compound, space group, case, method, remark, result
Mn2HF7, "Cmcm, No. 63", -, ML-r²SCAN+U+rVV10, -, formation enthalpy -2.54 eV per atom
CuBe3BS5(201) surface, "C222_1, No. 20", -, ML-r²SCAN, -, E_vac − E_VBM 5.74 eV
SrAu2O4 (110) (I4_1/a)/PtTe2 (0001) (P-3m1) stack, -, -, ML-r²SCAN+rVV10, this method failed a lab check, work of separation 1.15 J/m²
Fm-3m LaS(100) on P4/mmm TaRu(101), -, -, ML-r²SCAN+rVV10, this method failed a lab check, work of separation 2.11 J/m²
Na2Mn2(Ge2O4)(SO3)2·2H2O, "C2/c, No. 15", -, ML-r²SCAN+U+rVV10, -, shear modulus 29.3 GPa
monolayer GeSe on Ag(111), -, -, ML-r²SCAN+rVV10, -, rigid work of separation 0.88 J/m²
BaMg(SeO3)2(100) surface, "P2_1/c, No. 14", from the bulk band edges, ML-HSE06, -, E_vac − E_VBM 6.99 eV
LaIrRuP2 (lanthanum iridium ruthenium phosphide), "Cm, No. 8", -, ML-r²SCAN, -, bulk modulus K 149 GPa